Surrogate-model predictions

| Compound | Method | Remark | Work of separation [J/m²] |
|---|---|---|---|
| La(111) on PbWO4(101) (scheelite structure) | ML-r²SCAN+rVV10 | this method failed a lab check: a work of adhesion's change between two substrates | 1.6 |
| Pm-3m TiTc(110) on I4/mmm Ca4P2O(101) | ML-r²SCAN+rVV10 | this method failed a lab check: work of separation | 1.9 |